Surrogate-model predictions

According to estimated HSE, the zirconium–nickel complex (Zr_Hf–Ni_i) in HfO2 [Pca21, #29] (remark: shallow levels aren't counted) has a (0/−) thermodynamic transition level above the valence band edge of 5.22 eV.
At the ML-predicted HSE level, the magnesium–niobium complex (Mg_Al–Nb_Al) in theta-Al2O3 shows an E_bind for (Mg_Al–Nb_Al)[0] from Mg_Al[−] + Nb_Al[+] (energy released on pairing) of 0.63 eV.
According to ML-HSE, V_O-mediated C_O diffusion in tetragonal ZrO2 (charge state 0) has a migration barrier of 1.47 eV.
At the ML-estimated HSE level, Cl on C's site next to interstitial Cl in 4H-SiC [P63mc] shows an E_bind for (Cl_C–Cl_i)[2+] from Cl_C[+] + Cl_i[+] (energy released on pairing) of 1.63 eV.